| crystal | method | remark | n-type Schottky barrier [eV] |
|---|---|---|---|
| O-terminated diamond(001)/AuSb2 interface | ML-r2SCAN with HSE06 band edges | this method failed a lab check | 2.78 |
| Si(110)/Mo2B interface, with Sb segregated at the interface | ML-r2SCAN with HSE06 band edges | this method failed a lab check | 0.34 |
| diamond(111)/YAg interface | ML-r2SCAN with HSE06 band edges | this method failed a lab check | 4.18 |
| Si(001)/Ta2Co interface, with O segregated at the interface | ML-r2SCAN with HSE06 band edges | this method failed a lab check | 0.49 |
| diamond(001)/RhGe interface | ML-r2SCAN with HSE06 band edges | this method failed a lab check | 4.62 |
| CdTe(001)/Zr2Rh interface | ML-r2SCAN with HSE06 band edges | this method failed a lab check | 0.32 |
| H-terminated diamond(001)/PtSn interface | ML-r2SCAN with HSE06 band edges | this method failed a lab check | 4.91 |
| Si(001)/Co2Si interface, with W segregated at the interface | ML-r2SCAN with HSE06 band edges | this method failed a lab check | 0.58 |
| ZrIr2 on AlGaN2(0001) | ML-r2SCAN with HSE06 band edges | this method failed a lab check | 1.60 |
| Si(001)/Nb3Rh interface, with Pt segregated at the interface | ML-r2SCAN with HSE06 band edges | this method failed a lab check | 0.54 |
| CuZn on Si(111) | ML-r2SCAN with HSE06 band edges | this method failed a lab check | 0.63 |
| H-terminated diamond(110)/RhSi interface | ML-r2SCAN with HSE06 band edges | this method failed a lab check | 4.90 |